Surrogate-model predictions

{"formula": "film of tetragonal Ti5Si4(100) on tetragonal Nb4O5(201)", "xc": "surrogate r²SCAN+rVV10", "ideal work of separation [J m-2]": 2.72}
{"formula": "film of rhombohedral Ti8C5(01-15) on orthorhombic PtSi(100)", "xc": "surrogate r²SCAN+rVV10", "ideal work of separation [J m-2]": 3.48}
{"formula": "P63/mmc NiSb(10-10) on P63/mmc Ta2AlC(0001)", "xc": "surrogate r²SCAN+rVV10", "ideal work of separation [J m-2]": 3.14}
{"formula": "film of spinel MgSc2S4(110) on perovskite GdGaO3(001)", "xc": "surrogate r²SCAN+rVV10", "ideal work of separation [J m-2]": 1.37}